Machine-learning estimates, not calculations

[estimated HSE06 hybrid DFT] θ-aluminum oxide, Cd_Al–Ga_Al center: E_bind for E_F at the VBM (isolated defects minus complex) = 0.01 eV
[ML-estimated HSE06 hybrid DFT] 4H-silicon carbide in P6_3mc, no. 186, Co_Si–Co_i center: E_bind for Co_Si⁺ + Co_i⁺ → (Co_Si–Co_i)²⁺ (isolated defects minus complex) = 0.7 eV
[surrogate HSE06 hybrid DFT] baddeleyite (zirconium dioxide), S_O–Cu_i center: E_bind for neutral defects (isolated defects minus complex) = 0.66 eV
[surrogate HSE06 hybrid DFT] diamond cubic Si in Fd-3m, interstitial Cu next to interstitial Mn: E_bind for Cu_i⁺ + Mn_i⁺ → (Cu_i–Mn_i)²⁺ (isolated defects minus complex) = 0.1 eV
[surrogate HSE06 hybrid DFT] HfO2 in Pca21, Zr on Hf's site next to interstitial F (remark: shallow levels aren't counted): (+/0) CTL above the VBM = 0.68 eV
[ML-predicted HSE06 hybrid DFT] wurtzite gallium(III) nitride, C_Ga–Ta_Ga center (remark: shallow levels aren't counted): (3+/2+) CTL above the VBM = 2.15 eV
[ML-predicted HSE06 hybrid DFT] wurtzite aluminum nitride, Cl_N–Cr_i center: E_bind for Cl_N²⁺ + Cr_i²⁺ → (Cl_N–Cr_i)⁴⁺ (isolated defects minus complex) = -1.88 eV